Source of all values: a machine-learned model estimating the named method's output, not calculations or measurements. Some random noise has been added.

In surrogate r2SCAN, the relaxed adhesion energy (work per area to split the interface, minimized over which surface keeps the impurity) associated with the interface between In(101) and C-ended ζ-Fe2N-type W2C(110) containing 6.3e14 B atoms per square centimetre (remark: not checked against measurements) is 0.92 J/m2.
Our surrogate r2SCAN+rVV10 estimate of the work of separation for an interface holding Zr at 10.4 atoms per nm² between TiN(001) and SiO2(001) (α-cristobalite structure) (remark: this method failed a lab check: a work of adhesion's change between two substrates) is 2.8 J/m2.
For a layer of Be(0001) on a substrate of KBr(110) (rock salt structure) with B at 5.0 atoms per nm² sandwiched between them (remark: not checked against measurements), surrogate r2SCAN gives the relaxed work of separation (impurity left on the energetically preferred surface) as about 0.3 J/m2.
System: Ga(010) deposited over Mg at 3/4 monolayer coverage on MgF2(100) (rutile structure) (remark: this method failed a lab check: a work of adhesion's change between two substrates); functional: surrogate r2SCAN+rVV10; relaxed separation energy per unit area: about 0.8 J/m2.
Estimated work of adhesion (energy per area to part the interface into relaxed surfaces, leaving the impurity where the energy is lower) for a layer of Au(001) on a substrate of MgGa2O4(001) (spinel structure) with F at an areal density of 2.9 nm^-2 sandwiched between them (remark: not checked against measurements) (surrogate r2SCAN): about 0.6 J/m².
Here the relaxed film-substrate work of separation for the Au(111)/Si-ended X1 oxyorthosilicate-type La2SiO5(010) boundary decorated with 7.3e14 atoms/cm² of Cl (remark: not checked against measurements) is given by surrogate r2SCAN as 0.28 J/m2.
Here the relaxed separation work for Ru(0001) deposited over Cl at a coverage of 0.20 ML on TaB(111) (CrB structure) (remark: not checked against measurements) is given by surrogate r2SCAN as about 1.2 J/m2.
At the surrogate r2SCAN level, the relaxed adhesion energy (work per area to split the interface, minimized over which surface keeps the impurity) for a film of Cu(111) on Mo2N(001) (anti-anatase structure) with 0.40 ML of Cl at the interface (remark: not checked against measurements) is 0.3 J/m2.
Here the relaxed separation work for Ru(0001) deposited over Si at 9.4 atoms per nm² on Pd2Si(11-21) (Fe2P structure) (remark: this method has passed no lab check, and failed one on pairs that react) is given by surrogate r2SCAN+rVV10 as 3.20 J/m².
In the case of the Nb(110)/Ta2C(0001) (anti-CdI2 structure) interface after the addition of 12.0 atoms of O per square nanometre (remark: not checked against measurements), the relaxed adhesion energy (work per area to split the interface, minimized over which surface keeps the impurity) from surrogate r2SCAN is about 2.0 J/m2.
System: Cu(001) bonded to Fe2P-type Pd2Si(11-21) with 14.1 atoms of Cl per square nanometre in between (remark: not checked against measurements); functional: surrogate r2SCAN; work of adhesion (energy per area to part the interface into relaxed surfaces, leaving the impurity where the energy is lower): 1.52 J/m².
Checked the surrogate r2SCAN work of adhesion (energy per area to part the interface into relaxed surfaces, leaving the impurity where the energy is lower) for the TiN(001)-on-FeSi-type CoSi(110) interface carrying 0.62 ML of N (remark: not checked against measurements) and got about 0.17 J/m2.
Note that the surrogate r2SCAN+rVV10 relaxed work of separation for Pd(111)/La2O3(0001) (A-type sesquioxide structure) with H impurities at 3.7e14 cm⁻² between film and substrate (remark: this method failed a lab check: a work of adhesion's change between two substrates) is about 1.22 J/m2.
For an overlayer of Cr(110) on PbWO4(101) (scheelite structure) with Cr at a dose of 5.6e14 cm^-2 at the buried interface (remark: this method failed a lab check: a work of adhesion's change between two substrates), the surrogate r2SCAN+rVV10 interfacial work of separation (both surfaces relaxed, impurity retained by the one that binds it more strongly) is about 1.9 J/m².
Based on surrogate r2SCAN, the relaxed adhesion energy (work per area to split the interface, minimized over which surface keeps the impurity) for Ir(001) deposited over 10.9 atoms of N per square nanometre on rutile-type IrO2(101) (remark: not checked against measurements) is estimated at 0.6 J/m2.
The surrogate r2SCAN work of separation (relaxed, with the impurity staying on whichever surface gives the lower energy) for a layer of Ni(001) on a substrate of HfO2(001) (baddeleyite structure) with 1.1e15 atoms/cm² of O sandwiched between them (remark: not checked against measurements) is 0.24 J/m².
The surrogate r2SCAN+rVV10 data give the work of separation (relaxed, with the impurity staying on whichever surface gives the lower energy) for a layer of Pd(111) on a substrate of Si2N2O(110) (sinoite structure) with C at an areal density of 4.0 nm^-2 sandwiched between them (remark: this method failed its lab check) as 1.9 J/m².
